ErAu deposited on BeTe (110) | ML-DFT (r2SCAN) | interface energy: -0.43 J/m²
ErAu deposited on Si (110) | ML-DFT (r2SCAN) | interface energy: 0.49 J/m²
CaSi deposited on AlAs (001) | ML-DFT (r2SCAN) | interface energy: -0.30 J/m²
NiAl deposited on Si (111) | ML-DFT (r2SCAN) | interface energy: 0.78 J/m²
VGe2 deposited on Ge (100) | ML-DFT (r2SCAN) | interface energy: 1.19 J/m²
WNi4 on 3C-SiC(110) | ML-DFT (r2SCAN) | interface energy: 1.73 J/m²
PtGe2 deposited on Ga2AsSb (110) | ML-DFT (r2SCAN) | interface energy: 0.50 J/m²
W5Si3 on Si(111) | ML-DFT (r2SCAN) | interface energy: 1.42 J/m²